PbO(001) covered by W(110) was studied in ML-r2SCAN+rVV10 (remark: this method failed a lab check), where its ideal work of separation equals 1.06 J/m².